Machine-learning estimates, not calculations

Formula	Theory	Remark	Work of separation [J m⁻²]
molybdenum disilicide-type MoSi<sub>2</sub>(001)–Pd(001) interface	estimated r2SCAN+rVV10	this method has passed no lab check, and failed one on pairs that react	4.8
Mo<sub>3</sub>B<sub>2</sub>(100) [P4/mbm]/TmIn<sub>3</sub>(110) [Pm-3m] junction	estimated r2SCAN+rVV10	-	3.2
YPt<sub>2</sub>(100) [Fd-3m]/ScPt<sub>3</sub>(100) [Pm-3m] junction	estimated r2SCAN+rVV10	-	3.7
Fm-3m Pt(110) on P213 PdGa(110)	estimated r2SCAN+rVV10	-	4.4
TaC(100) [Fm-3m]/K<sub>2</sub>SnCl<sub>6</sub>(100) [Fm-3m] junction	estimated r2SCAN+rVV10	this method failed a lab check: work of separation	0.4
LaPt<sub>2</sub>(111) [Fd-3m]/BiOI(001) [P4/nmm] junction	estimated r2SCAN+rVV10	this method failed a lab check: work of separation	1
WC(10-10) [P-6m2]/Ta<sub>2</sub>C(01-11) [P-3m1] junction	estimated r2SCAN+rVV10	-	4.7
R-3c TeO3(0001) on P4/nmm LiOH(001)	estimated r2SCAN+rVV10	-	0.5
FeAl<sub>3</sub>Si<sub>2</sub>(110) [Pbcn]/GaF<sub>3</sub>(0001) [R-3c] junction	estimated r2SCAN+rVV10	this method failed a lab check: work of separation	2.3
MoO<sub>2</sub>(010) [P2<sub>1</sub>/c]/Ag<sub>2</sub>SiS<sub>3</sub>(001) [P2<sub>1</sub>/c] junction	estimated r2SCAN+rVV10	this method failed a lab check: work of separation	0.4
Fd-3m Si(110) on I4/mmm RbAgO(110)	estimated r2SCAN+rVV10	-	0.8
YB-terminated aluminium diboride-type YB<sub>2</sub>(11−21)–Ce(001) interface	estimated r2SCAN+rVV10	this method has passed no lab check, and failed one on pairs that react	2.6
V<sub>2</sub>C(110) [Pbcn]/Nb<sub>5</sub>Te<sub>4</sub>(110) [I4/m] junction	estimated r2SCAN+rVV10	-	2.4
Cu(110) [Fm-3m]/V<sub>8</sub>N(100) [P4<sub>2</sub>/mnm] junction	estimated r2SCAN+rVV10	-	4.3
YF<sub>3</sub>(010) [Pnma]/KCl(100) [Fm-3m] junction	estimated r2SCAN+rVV10	-	0.3
Pm-3m KNiF3(100) on Cmce Bi2TeO6(010)	estimated r2SCAN+rVV10	-	1.2
Zr<sub>2</sub>Ni(101) [I4/mcm]/Gd<sub>2</sub>BiO<sub>2</sub>(103) [I4/mmm] junction	estimated r2SCAN+rVV10	-	2.5
orthorhombic perovskite-type NaTaO<sub>3</sub>(120)–Cr(110) interface	estimated r2SCAN+rVV10	this method failed a lab check: a work of adhesion's change between two substrates	1.5
TaTe<sub>4</sub>(100) [P4/mcc]/GdVO<sub>4</sub>(100) [I4<sub>1</sub>/amd] junction	estimated r2SCAN+rVV10	this method failed a lab check: work of separation	0.4
HoMg(110) [Pm-3m]/Cu(110) [Fm-3m] junction	estimated r2SCAN+rVV10	-	2.9
P4/nmm LaCuOSe(100) on F-43m InP(100)	estimated r2SCAN+rVV10	-	0.9
IrO<sub>2</sub>(110) [P4<sub>2</sub>/mnm]/NbSi<sub>2</sub>(0001) [P6<sub>2</sub>22] junction	estimated r2SCAN+rVV10	-	3.4
Cs(110) [Im-3m]/GeAsSe(001) [Pnna] junction	estimated r2SCAN+rVV10	this method failed a lab check: work of separation	0.7
Pbam Ru5Si3(110) on Cmcm Sr2Ta2O7(010)	estimated r2SCAN+rVV10	this method failed a lab check: work of separation	1.4